Properties predicted by machine learning for materials that may not exist (not first-principles results):

[ML-r²SCAN] C2H3InO5 (I-42d): electron band mass = 4.7 m0
[ML-r²SCAN] BaCuIn2Sn (I4mm): ω_p = 4.28 eV
[ML-r²SCAN] Ti16CrAl15 (P4/mmm): ω_p = 2.54 eV
[ML-r²SCAN] HfSi2 in contact with ZnSe(110): specific interface energy γ_i = 0.34 J/m^2
[ML-r2SCAN+U] PdO2 (P42/mnm), neutral O vacancy, O-rich: energy of formation = 1.72 eV
[ML-r²SCAN] YAu4Bi (F-43m): shear modulus = 28.9 GPa
[ML-HSEsol] MgIn4Te7 (P1): ε_∞ = 7.74
[ML-r²SCAN] V3Si/Al2O3 stack, with 7 O/nm² at the interface (remark: a learned potential made the glass): work per unit area to separate the interface without relaxation = 2.11 J/m^2
[ML-r2SCAN with HSE06 band edges] Y2AgCuO4 (P-1), La-for-Cu substitution, growth conditions most conducive to defect formation (remark: further charges may be stable): formation energy for E_F in the middle of the band gap = 4.00 eV
[ML-r2SCAN with HSE06 band edges] InF3 (Pm-3m), interstitial F (remark: further charges may be stable): transition level ε(0/-1) measured from the VBM = 2.38 eV
[ML-r²SCAN] amorphous Si18S62Te20 (remark: a learned potential made the glass): static dielectric constant ε_0 = 8.7
[ML-r2SCAN+rVV10 with HSE06 band edges] monolayer WSe2/Ru(11-20) (remark: this method failed a lab check): electron Schottky barrier = 0.87 eV